Neural-network predictions.

Task: estimate the ML-r2SCAN+rVV10 result for Pn-3m SiC2N4(110) on Pa-3 SrN2O6(110) (remark: this method failed a lab check).
Answer: work of separation per unit area 0.43 J m-2

Task: estimate the ML-r2SCAN+rVV10 result for Pm-3m TiRu(110) on Cmcm HfSi2(021) (remark: this method failed a lab check).
Answer: work of separation per unit area 3.90 J m-2

Q: What does ML-r2SCAN+rVV10 give for Ag(100) on an OsSb2(010) substrate (remark: this method failed a lab check)?
A: The work of separation per unit area is 1.51 J m-2.

Q: What does ML-r2SCAN+rVV10 give for LaTaO4(100) on a KZnF3(110) substrate (remark: this method failed a lab check)?
A: The work of separation per unit area is 0.94 J m-2.

Q: What does ML-r2SCAN+rVV10 give for P63/mmc LiNbO2(0001) on Fddd TiGe2(111) (remark: this method failed a lab check)?
A: The work of separation per unit area is 0.88 J m-2.

Q: What does ML-r2SCAN+rVV10 give for FeNi3(110) on a Ca2Pt3O8(0001) substrate (remark: this method failed a lab check)?
A: The work of separation per unit area is 2.80 J m-2.

Task: estimate the ML-r2SCAN+rVV10 result for Nb(110) on an YOF(0001) substrate (remark: this method failed a lab check).
Answer: work of separation per unit area 0.60 J m-2

Task: estimate the ML-r2SCAN+rVV10 result for MgSe2(110) on a GaP(110) substrate (remark: this method failed a lab check).
Answer: work of separation per unit area 0.91 J m-2

Q: What does ML-r2SCAN+rVV10 give for MgB2(10-11) on a SrBi2Ta2O9(100) substrate (remark: this method failed a lab check)?
A: The work of separation per unit area is 2.66 J m-2.

Q: What does ML-r2SCAN+rVV10 give for ThOTe(001) on a SiC2N4(100) substrate (remark: this method failed a lab check)?
A: The work of separation per unit area is 0.44 J m-2.

Q: What does ML-r2SCAN+rVV10 give for PdCoO2(0001) on an InP(110) substrate (remark: this method failed a lab check)?
A: The work of separation per unit area is 3.31 J m-2.

Q: What does ML-r2SCAN+rVV10 give for NbB(010) on a CsPbF3(110) substrate (remark: this method failed a lab check)?
A: The work of separation per unit area is 1.55 J m-2.

Q: What does ML-r2SCAN+rVV10 give for Rb2PtC2(10-10) on a Pt(110) substrate (remark: this method failed a lab check)?
A: The work of separation per unit area is 1.48 J m-2.

Task: estimate the ML-r2SCAN+rVV10 result for Cmc21 ZrGeTe4(010) on P63/mmc BaAgSb(10-10) (remark: this method failed a lab check).
Answer: work of separation per unit area 0.44 J m-2

Task: estimate the ML-r2SCAN+rVV10 result for As2Te3(100) on a CuGaS2(101) substrate (remark: this method failed a lab check).
Answer: work of separation per unit area 0.32 J m-2

Task: estimate the ML-r2SCAN+rVV10 result for Pnna GeAsSe(001) on F-43m CdSe(110) (remark: this method failed a lab check).
Answer: work of separation per unit area 0.22 J m-2